Estimated by a model fitted to DFT

Within ML-predicted DFT-HSE06, a defect pair of a Hf dopant on a Ga site and a Ca dopant on a Ga site in wurtzite gallium mononitride (remark: shallow levels aren't counted) is found to have a (+1/0) donor level above the valence band of 0.15 eV.